Compound  Space group  System  Theory  WF [eV]
Ti2WPd  Fm-3m  (221) surface  ML-r2SCAN  4.01